{"compound": "SrTe", "space_group": "Fm-3m", "system": "Sb_{Te} defect", "method": "ML-DFT-HSE06", "remark": "further charges may be stable", "(1+/0) defect level below the bottom of the conduction band [eV]": 2.26}